Surrogate-model predictions

Q: What does estimated r²SCAN+rVV10 give for a film of hexagonal TaB2(10-12) on tetragonal TaO2(110)?
A: The interfacial work of separation is 2.07 J/m2.

Task: estimate the estimated r²SCAN+rVV10 result for Pm-3m VTc(111) on R-3c Al2O3(0001) (remark: this method failed a lab check: work of separation).
Answer: interfacial work of separation 2.15 J/m2

Q: What does estimated r²SCAN+rVV10 give for a film of hexagonal BaAg5(0001) on foordite SnNb2O6(100) (remark: this method failed a lab check: work of separation)?
A: The interfacial work of separation is 1.24 J/m2.

Q: What does estimated r²SCAN+rVV10 give for Pm-3n Nb3Au(100) on R-3m Sb2Te3(0001) (remark: this method failed a lab check: work of separation)?
A: The interfacial work of separation is 2.37 J/m2.